Q: What does ML-r²SCAN+rVV10 give for AlIn₇Cu₈Hg₈O₂₄ [C222₁]?
A: The B_0 is 115 GPa.

Q: What does ML-r²SCAN+rVV10 with HSE06 band edges give for monolayer InSe supported on Mo(110) (remark: this method failed a lab check)?
A: The Schottky barrier to the conduction band is 1.0 eV.